Rough figures, taken from calculations and perturbed at random

monoclinic HfO2 (P21/c), Zr on Hf's site next to interstitial Li by approximate HSE -> binding energy (positive if they attract) (Zr_Hf(0) + Li_i(+1) → Zr_Hf–Li_i(+1)) -0.05 eV